Estimated by a model fitted to DFT

crystal; functional; remark; result
cubic NbN (100)/rhombohedral TlBiTe2 (0001) interface; ML-estimated r2SCAN+rVV10; this method failed a lab check: work of separation; interface separation energy 0.5 J/m^2
hexagonal PtSn (10-10)/cubic RuAl (100) interface; ML-estimated r2SCAN+rVV10; -; interface separation energy 3.3 J/m^2
orthorhombic MgGeN2 (100)/orthorhombic Ca2GeO4 (100) interface; ML-estimated r2SCAN+rVV10; -; interface separation energy 1.9 J/m^2
hexagonal ZrB2 (10-11)/hexagonal NbSe2 (0001) interface; ML-estimated r2SCAN+rVV10; -; interface separation energy 1.6 J/m^2
orthorhombic Nb3B4 (001)/tetragonal HgCdTe2 (001) [zincblende (100)] interface; ML-estimated r2SCAN+rVV10; this method failed a lab check: work of separation; interface separation energy 2.2 J/m^2
hexagonal Ti2InN (0001)/hexagonal WN (0001) interface; ML-estimated r2SCAN+rVV10; -; interface separation energy 6.5 J/m^2
orthorhombic SrSn (001)/monoclinic La2SiO5 (010) interface; ML-estimated r2SCAN+rVV10; this method failed a lab check: work of separation; interface separation energy 0.8 J/m^2
cubic PtSn2 (111)/orthorhombic FeAs2 (001) interface; ML-estimated r2SCAN+rVV10; this method failed a lab check: work of separation; interface separation energy 1.5 J/m^2
Sr(001) on PdSi(111) (MnP structure); ML-estimated r2SCAN+rVV10; this method has passed no lab check, and failed one on pairs that react; work of interfacial separation per unit area 2 J/m^2
Pb (111) on a B-terminated HfB2 (0001) substrate; ML-estimated r2SCAN+rVV10; this method has passed no lab check, and failed one on pairs that react; work of interfacial separation per unit area 2.2 J/m^2
Ba (110) on a baddeleyite-structured HfO2 (−111) substrate; ML-estimated r2SCAN+rVV10; this method failed a lab check: a work of adhesion's change between two substrates; work of interfacial separation per unit area 0.9 J/m^2
Al3Sc (111) on a Mo5Si3 (101) substrate; ML-estimated r2SCAN+rVV10; this method has passed no lab check, and failed one on pairs that react; work of interfacial separation per unit area 3.4 J/m^2
orthorhombic CrB (111)/cubic Na2O (111) interface; ML-estimated r2SCAN+rVV10; this method failed a lab check: work of separation; interface separation energy 0.6 J/m^2
tetragonal CrO2 (101)/hexagonal GaN (10-10) interface; ML-estimated r2SCAN+rVV10; this method failed a lab check: work of separation; interface separation energy 1.6 J/m^2
rhombohedral NaRhO2 (10-14)/TiO2 (110) (P4_2/mnm) interface; ML-estimated r2SCAN+rVV10; -; interface separation energy 1.1 J/m^2
cubic LaZn (110)/tetragonal Y2BiO2 (101) interface; ML-estimated r2SCAN+rVV10; -; interface separation energy 1.8 J/m^2
P63/mmc Nb2GaC(0001) on P63/mmc C(0001); ML-estimated r2SCAN+rVV10; -; interface separation energy 1.3 J/m^2
tetragonal Hf2Ge (211)/orthorhombic Co2Si (001) interface; ML-estimated r2SCAN+rVV10; -; interface separation energy 3.9 J/m^2
Fm-3m Co2FeAl(111) on P63/mmc ZrNi3(10-10); ML-estimated r2SCAN+rVV10; -; interface separation energy 4.2 J/m^2
Fm-3m TbTe(100) on P-3m1 MgBe2N2(10-11); ML-estimated r2SCAN+rVV10; this method failed a lab check: work of separation; interface separation energy 0.4 J/m^2
orthorhombic CaTi2O4 (010)/orthorhombic Zr3AlN (001) interface; ML-estimated r2SCAN+rVV10; -; interface separation energy 3 J/m^2
I4/mmm WSi2(110) on R-3m RbYS2(10-11); ML-estimated r2SCAN+rVV10; this method failed a lab check: work of separation; interface separation energy 0.8 J/m^2
F-43m CuCl(100) on R-3 La4Ti3O12(10-14); ML-estimated r2SCAN+rVV10; -; interface separation energy 0.9 J/m^2
orthorhombic SrN6 (011)/cubic CsPbBr3 (110) interface; ML-estimated r2SCAN+rVV10; -; interface separation energy 0.3 J/m^2